Within ML-r2SCAN+rVV10, P63/mmc PdTe(0001) on Imm2 Cu2SnTe3(010), fit 3 (remark: this method failed a lab check) is found to have a work of separation of 0.75 J m-2.